Machine-learning estimates, not calculations

* TiSe₂(0001) grown on MgCl₂(0001): ML-estimated r2SCAN+rVV10 (remark: this method failed a lab check: work of separation) ideal work of separation 0.23 J m-2
* Ni(111) in contact with B-ended MgB₂(10−14): ML-estimated r2SCAN+rVV10 (remark: this method has passed no lab check, and failed one on pairs that react) ideal work of separation 3.18 J m-2
* RuAl(110) in contact with B-ended ScB₂(0001): ML-estimated r2SCAN+rVV10 (remark: this method has passed no lab check, and failed one on pairs that react) ideal work of separation 5.12 J m-2
* MgCu₂(111) grown on TiRu(111): ML-estimated r2SCAN+rVV10 ideal work of separation 3.41 J m-2
* Pm-3m CoGa(110) on Pm-3m Ti3AlC(100): ML-estimated r2SCAN+rVV10 ideal work of separation 3.55 J m-2
* Y₃Ge₅(010) grown on ScTaO₄(010): ML-estimated r2SCAN+rVV10 (remark: this method failed a lab check: work of separation) ideal work of separation 1.26 J m-2
* P42/mnm ZnF2(110) on Pnma CaH2(001): ML-estimated r2SCAN+rVV10 ideal work of separation 1.06 J m-2
* RbYS₂(10-14) grown on Mg₂Si(111): ML-estimated r2SCAN+rVV10 ideal work of separation 0.62 J m-2
* PtSn₂(110) grown on V₃S(110): ML-estimated r2SCAN+rVV10 ideal work of separation 2.06 J m-2
* cubic ZnS(110) grown on Cs₂S₃(010): ML-estimated r2SCAN+rVV10 ideal work of separation 0.2 J m-2
* Li(110) grown on SrGa₄(112): ML-estimated r2SCAN+rVV10 ideal work of separation 1.42 J m-2
* P-6m2 WC(10-10) on P63/mmc CuScO2(10-10): ML-estimated r2SCAN+rVV10 (remark: this method failed a lab check: work of separation) ideal work of separation 0.95 J m-2